Within ML-r²SCAN, the (100) facet of SrInO(YO$_{3}$) (Pnma, No. 62) (from the bulk band edges) is found to have an ionization energy of 4.6 eV.
The (100) facet of Sc$_{2}$TiO$_{5}$ (scandium titanium oxide) (Pnma, No. 62) (from the bulk band edges) was studied in ML-HSE, where its ionization energy equals 7.7 eV.
The (010) facet of V$_{8}$Fe$_{3}$S$_{3}$O$_{25}$ (P$\bar{1}$, No. 2) (from the bulk band edges) was studied in ML-r²SCAN+U+rVV10, where its ionization energy equals 5.6 eV.
The (101) facet of K$_{2}$NaGaP$_{2}$ (potassium sodium gallium phosphide) (Ibam, No. 72) (from the bulk band edges) was studied in ML-HSE, where its ionization energy equals 3.7 eV.
The (001) facet of BaTe (barium telluride) (Pnma, No. 62) (from the bulk band edges) was studied in ML-HSE, where its ionization energy equals 4.4 eV.
Within ML-HSE, the (10$\bar{1}$) facet of K$_{2}$Cu$_{2}$NpS$_{4}$ (potassium copper neptunium sulfide) (C2/m, No. 12) (from the bulk band edges) is found to have an ionization energy of 4.6 eV.
The (100) facet of Pb$_{8}$PtO$_{8}$ (lead platinum oxide) (P$\bar{4}$m2, No. 115) (from the bulk band edges) was studied in ML-r²SCAN, where its ionization energy equals 4.2 eV.
Within ML-HSE, the (001) facet of CuSiO$_{3}$ (P2$_{1}$/c, No. 14) (from the bulk band edges) is found to have an ionization energy of 8.2 eV.